{"formula": "Au4S3", "sg": "P2_1/c, #14", "xc": "ML-r2SCAN+rVV10", "bulk modulus [GPa]": 52}
{"formula": "Fe3BMo2C4", "sg": "Pn-3m, #224", "xc": "ML-r2SCAN", "bulk modulus [GPa]": 266}
{"formula": "MnAu6Ga", "sg": "F-43m", "xc": "ML-r2SCAN", "bulk modulus [GPa]": 131}
{"formula": "Zr5Ta2Nb5O5N15", "sg": "Cm, #8", "xc": "ML-r2SCAN", "bulk modulus [GPa]": 216}
{"formula": "Dy2TeSe2", "sg": "Immm, #71", "xc": "ML-r2SCAN+rVV10", "bulk modulus [GPa]": 45}
{"formula": "Ni6SiS2", "sg": "I4mm, #107", "xc": "ML-r2SCAN", "bulk modulus [GPa]": 166}
{"formula": "Sr4NiGa3", "sg": "Pm, #6", "xc": "ML-r2SCAN", "bulk modulus [GPa]": 31}
{"formula": "BaCa3YZr3Ag8Pd8", "sg": "P63/mmc", "xc": "ML-r2SCAN", "bulk modulus [GPa]": 81}
{"formula": "Li2Ca3Cd3O12", "sg": "P4/mmm, #123", "xc": "ML-r2SCAN", "bulk modulus [GPa]": 91}
{"formula": "Sm2Fe15Co2", "sg": "Cm, #8", "xc": "ML-r2SCAN", "bulk modulus [GPa]": 131}
{"formula": "lithium orthotantalate", "sg": "C2/c, #15", "xc": "ML-r2SCAN+rVV10", "bulk modulus [GPa]": 107}
{"formula": "Tb2AtSe2ClO6", "sg": "P2_1, #4", "xc": "ML-r2SCAN", "bulk modulus [GPa]": 46}